O5 Ti1 Zn3 [P-3c1, No. 165] was studied in ML-r²SCAN, where its hole mass equals 1.65 m_0.
Within ML-r2SCAN+rVV10 with HSE06 band edges, cubic BaSnO3(100) covered by cubic Cu3NbS4(110) is found to have a valence band discontinuity ΔEv (positive if higher in Cu3NbS4) of 1.52 eV.
Within ML-r²SCAN, Ca1 Co1 La1 [I4/mcm, No. 140] is found to have a plasma frequency of 1.79 eV.
Within ML-HSE06 with spin-orbit coupling where it matters, yttrium fluorosulfide (YSF) [P6_3mc, No. 186] is found to have an electron band mass of 0.86 m_0.
Within ML-r²SCAN, Ca1 O4 Zn2 [Pbcm, No. 57] is found to have a hole mass of 2.56 m_0.
Within ML-r²SCAN, RbTlCuF6 [Cm] is found to have an estimated band-gap energy of 0.99 eV.
Within ML-r²SCAN, Ag5 Mg2 Se2 Zn3 [Pmmm, No. 47] is found to have a K0 of 70 GPa.
Within ML-r²SCAN, the (001) face of Cd4 Cu1 La1 [Pmma, No. 51] is found to have a surface formation energy of 0.90 J/m^2.
The (01-13) face of At2 Sr2 Te1 [P-3m1, No. 164] was studied in ML-r2SCAN+rVV10, where its ionization energy equals 5.32 eV.
Within ML-r²SCAN, a single Pt ↔ Zn site swap in Au4 Mg1 Pt3 Sc6 Zn9 [I4mm, No. 107] (charge: 0) is found to have a ΔE for site exchange of a nearby atom pair of 0.09 eV.
Within ML-r2SCAN+rVV10, a film of hexagonal AlN(0001)A on CsCl-type LiTl(110) (remark: this method failed a lab check) is found to have a work of separation (WoS) of 1.96 J/m^2.
Within ML-HSE, the (301) face of C12H16N2OS [P-1, No. 2] (from the bulk band edges) is found to have an ionization energy of 5.77 eV.
Within ML-r2SCAN+U, the (111) face of In2 O6 Sn1 Ti1 [P2_1/c, No. 14] is found to have a surface formation energy of 0.69 J/m^2.
Within ML-r²SCAN, Ge3 Ta1 Zn1 [C2/c, No. 15] is found to have a plasma frequency of 3.52 eV.
Mn1 Pd2 Pt5 [I4/mmm, No. 139] was studied in ML-r²SCAN, where its r2SCAN plasma frequency equals 5.18 eV.
Within ML-r²SCAN, Gd2 O6 Rh1 [P2_12_12_1, No. 19] is found to have an estimated band-gap energy of 0.66 eV.
Within ML-r²SCAN, La2CoTiAsN3 [P4/nmm] is found to have a K0 of 133 GPa.
Ba1 Mo1 N1 O2 [P1, No. 1] was studied in ML-r²SCAN, where its plasma frequency equals 3.00 eV.
Within ML-r2SCAN+rVV10, a film of cubic RbCaF3(100) on cubic Si(110), fit 2 (remark: this method failed a lab check) is found to have a work of separation (WoS) of 0.56 J/m^2.
Within ML-r2SCAN+rVV10, H1 K1 N2 O4 [P2_1/c, No. 14] is found to have a hole mass of 14.1 m_0.
Within ML-r²SCAN, rubidium tetraperoxotantalate (Rb3Ta(O2)4) [I-42m, No. 121] is found to have an ε∞ of 2.61.
a-SiAlSrON (23.5 at.% Si, 10.3 at.% Al, 2.9 at.% Sr, 58.8 at.% O and 4.4 at.% N) was studied in ML-r²SCAN (remark: a learned potential made the glass), where its E_form equals -2.85 eV/atom.
amorphous hafnium lanthanum barium oxide (La/(Hf+La+Ba) = 0.19, Ba/(Hf+La+Ba) = 0.05) was studied in ML-r²SCAN (remark: a learned potential made the glass), where its low-frequency dielectric constant equals 19.6.
CoNiP2 [P-6m2] was studied in ML-r²SCAN, where its ΔHf equals -0.43 eV/atom.
Within ML-r²SCAN, the (100) face of B6 Mo1 Zr2 [Pbam, No. 55] is found to have a work function of 4.35 eV.
Within ML-r²SCAN, a-SiO2/a-HfO2 (Ge oxide layer) (remark: a learned potential made the glass; this method failed a lab check; the HfO2 is largely crystalline) is found to have a change in threshold voltage of -0.060 V.
Within an ML model of a learned potential, amorphous yttrium silicon aluminum oxide (Si/(Y+Si+Al) = 0.37, Al/(Y+Si+Al) = 0.23) is found to have a density ρ of 3.68 g/cm^3.
Within ML-r2SCAN+rVV10, the (100) surface of ZnTlAlSiAs4 [I-4] is found to have an ionization energy of 5.13 eV.
Ir1 La8 Ni4 Sn2 [P-31c, No. 163] was studied in ML-r²SCAN, where its plasma frequency equals 2.03 eV.
K8 Sb2 Se1 [P3m1, No. 156] was studied in ML-DD-r2SCANH with spin-orbit coupling, where its estimated band-gap energy equals 1.51 eV.
Within ML-r2SCAN+rVV10, monolayer PtTe2 supported on HfN(100) is found to have a work per unit area to rigidly separate the interface of 1.59 J/m^2.
The Te_{S} defect in S3 Si2 Te1 [Cm, No. 8] was studied in ML-r2SCAN+rVV10 with HSE06 band edges (remark: further charges may be stable), where its ε(1+/0) − Ev equals 0.07 eV.